Learned estimates of DFT results for materials that may not exist

As₁₂La₁₄Sr₇VY₂ (I-4m2) by ML-r²SCAN -> elastic stiffness C12 30 GPa
TbNi4Ge2 (P42/mnm) by ML-r²SCAN -> elastic stiffness C12 123 GPa